Surrogate-model predictions

Q: What does ML-predicted HSE06 give for a Lu_Hf-Se_O pair in monoclinic hafnia (remark: shallow levels aren't counted)?
A: The transition level above valence band (+5/+3) is 1 eV.

Task: estimate the ML-predicted HSE06 result for B on Ga's site next to P on In's site in CuAu-I ordered InGaAs2 (P-4m2) (an ordered alloy) (remark: shallow levels aren't counted).
Answer: transition level above valence band (+2/+1) 0.44 eV